Surrogate-model predictions

ML-DFT (r2SCAN) run on ZrO2 in P42/nmc, Fe migration by the interstitial mechanism, tetragonal, charge +2 finished: migration barrier = 2.25 eV
estimated DFT (r2SCAN) run on rutile titania in P42/mnm, Sc_i diffusion, charge state +3 finished: migration barrier = 0.72 eV
estimated DFT (r2SCAN) run on α-quartz germanium oxide in P3121, P_i diffusion, charge state +1 finished: migration barrier = 1.21 eV
surrogate DFT (r2SCAN) run on Si in Fd-3m, Ga migration by the interstitial mechanism, diamond-cubic, charge 0 finished: migration barrier = 1.35 eV
surrogate DFT (r2SCAN) run on ZnSe (zinc(II) selenide), Br_i diffusion, charge state -1 finished: migration barrier = 0.87 eV
ML-predicted DFT (r2SCAN) run on zinc-blende ZnS in F-43m, Be_i diffusion, charge state 0 finished: migration barrier = 0.83 eV
ML-predicted hybrid DFT (HSE06) run on ordered crystalline IGZO in P2/m, Pt_i diffusion, charge state +4 finished: migration barrier = 2.27 eV
ML-predicted DFT (r2SCAN) run on TiN (titanium mononitride), vacancy-assisted diffusion of substitutional aluminum on nitrogen sites finished: migration barrier = 3.92 eV
surrogate DFT (r2SCAN) run on ZnTe in F-43m, Mg migration by the interstitial mechanism, zinc-blende, charge +2 finished: migration barrier = 0.78 eV
estimated hybrid DFT (HSE06) run on AlAs (aluminum arsenide), W_i diffusion, charge state +4 finished: migration barrier = 2.03 eV
surrogate DFT (r2SCAN) run on zircon-type hafnium orthosilicate in I41/amd, vacancy-assisted diffusion of substitutional iodine on oxygen sites, charge state +1 finished: migration barrier = 4.35 eV
ML-estimated hybrid DFT (HSE06) run on 4H-silicon carbide in P63mc, vacancy-assisted diffusion of substitutional sulfur on carbon sites, charge state -2 finished: migration barrier = 4.05 eV
ML-estimated DFT (r2SCAN) run on orthorhombic nickel monosilicide in Pnma, vacancy-assisted diffusion of substitutional lithium on nickel sites finished: migration barrier = 2.22 eV
ML-estimated hybrid DFT (HSE06) run on orthorhombic yttrium trifluoride in Pnma, Sn_i diffusion, charge state +4 finished: migration barrier = 2.04 eV
ML-predicted DFT (r2SCAN) run on β-silicon nitride in P63/m, C_i diffusion, charge state +2 finished: migration barrier = 0.8 eV
ML-estimated hybrid DFT (HSE06) run on rhombohedral lanthanum aluminum oxide in R-3c, Sr_i diffusion, charge state +2 finished: migration barrier = 1.82 eV
ML-predicted DFT (r2SCAN) run on bixbyite scandium(III) oxide in Ia-3, Pt_i diffusion, charge state +2 finished: migration barrier = 1.87 eV
ML-DFT (r2SCAN) run on Ga2O3 in C2/m, Pd migration by the interstitial mechanism, β-phase, charge +4 finished: migration barrier = 1.5 eV
ML-hybrid DFT (HSE06) run on Ge in Fd-3m, Au migration by the interstitial mechanism, diamond-cubic, charge +1 finished: migration barrier = 0.18 eV
surrogate DFT (r2SCAN) run on fluorite-type cobalt disilicide in Fm-3m, vacancy-assisted diffusion of substitutional strontium on silicon sites finished: migration barrier = 2.48 eV
ML-predicted DFT (r2SCAN) run on C54 titanium disilicide in Fddd, vacancy-assisted diffusion of substitutional fluorine on titanium sites finished: migration barrier = 3.67 eV
ML-predicted DFT (r2SCAN) run on GaAs (gallium(III) arsenide), Ni_i diffusion, charge state +2 finished: migration barrier = 0.62 eV
estimated DFT (r2SCAN) run on zircon-type ZrSiO4 in I41/amd, Ga_i diffusion, charge state +3 finished: migration barrier = 0.3 eV
ML-estimated hybrid DFT (HSE06) run on corundum aluminium oxide in R-3c, W_i diffusion, charge state +1 finished: migration barrier = 2.91 eV